ordered MgSiAs$_{0.5}$P$_{1.5}$ in C2, #5 by ML-HSE -> real part of the refractive index 2.80
CdZn$_2$BeTe$_4$ in I$\bar{4}$, #82 by ML-HSE -> real part of the refractive index 2.69
RbHg$_2$O$_2$I in Pna2$_1$, #33 by ML-r²SCAN -> real part of the refractive index 2.02
BaGd6Si3B6O24F2 in P3m1 by ML-HSE -> real part of the refractive index 1.78
CaW2O7 in P21 by ML-HSE06, of the electrons alone, at long wavelengths -> real part of the refractive index 1.83
Cs$_3$Ba$_4$V$_5$O$_5$F$_{21}$ in Cm, #8 by ML-HSE -> real part of the refractive index 1.590
RbSbS$_2$ in Cc, #9 by ML-HSE -> real part of the refractive index 2.17
SnGePtS$_5$ in C2/c, #15 by ML-HSE -> real part of the refractive index 2.67
K$_3$Li$_3$PdS$_3$O$_{14}$ in P4/nmm, #129 by ML-r²SCAN and PBEsol+U -> real part of the refractive index 1.635
GdGeSbO$_6$ in P312, #149 by ML-r²SCAN, of the electrons alone, at long wavelengths -> real part of the refractive index 1.93
Sr$_2$CaMg$_3$Ti$_4$O$_{14}$ in P$\bar{1}$, #2 by ML-r²SCAN and HSE06 -> real part of the refractive index 2.06
Rb$_2$PoBr$_2$Cl$_4$ in Cc, #9 by ML-r²SCAN+rVV10 and HSE06 -> real part of the refractive index 1.85
Ni$_2$Sc$_2$O$_5$ in R3m, #160 by ML-r²SCAN -> real part of the refractive index 2.20
NiSi3N4 in I-42m by ML-HSE -> real part of the refractive index 2.33
Mg3Hg2Se5 in I-4m2 by ML-HSE -> real part of the refractive index 2.43
Bi$_6$Te$_2$Se$_6$S in P1, #1 by ML-HSE -> real part of the refractive index 3.99
NaInTe$_2$ in I4/mcm, #140 by ML-r²SCAN and r²SCAN+rVV10 -> real part of the refractive index 2.85
strontium dialuminate (SrAl$_4$O$_7$) in C2/c, #15 by ML-r²SCANh, of the electrons alone, at long wavelengths -> real part of the refractive index 1.620
BaAu$_2$(SeO$_4$)$_4$ in C2/m, #12 by ML-HSE -> real part of the refractive index 1.75
LiFeVO$_4$ in C222, #21 by ML-HSE -> real part of the refractive index 2.05
lithium zinc germanate (Li$_2$ZnGeO$_4$) in Pmn2$_1$, #31 by ML-HSE -> real part of the refractive index 1.73
SbSO$_6$ in P1, #1 by ML-HSE -> real part of the refractive index 1.75
B$_5$H$_{11}$SnNO$_6$ in Cc, #9 by ML-r²SCAN+U+rVV10 and HSE06 -> real part of the refractive index 1.646
NaSnSi$_2$O$_6$ in P$\bar{1}$, #2 by ML-r²SCAN+U and HSE06 -> real part of the refractive index 1.72
AlBe2AgTe4 in I-42m, tetragonal by ML-HSE -> real part of the refractive index 2.68
Ba$_2$LuGaSe$_5$ in Cmc2$_1$, #36 by ML-HSE -> real part of the refractive index 2.40
Zn2CaSi4B2O14 in I-42m by ML-HSE -> real part of the refractive index 1.612
potassium hexafluoroplatinate(IV) (K$_2$PtF$_6$) in P321, #150 by ML-HSE -> real part of the refractive index 1.467
BaTl$_2$TiSe$_3$S in P1, #1 by ML-HSE -> real part of the refractive index 2.58
Ba$_2$CaP$_2$ in Cmc2$_1$, #36 by ML-HSE -> real part of the refractive index 2.57
InSnF$_5$ in P2$_1$/c, #14 by ML-HSE -> real part of the refractive index 1.662
SrHg$_2$O$_3$ in P$\bar{4}$2m, #111 by ML-r²SCANh, of the electrons alone, at long wavelengths -> real part of the refractive index 2.06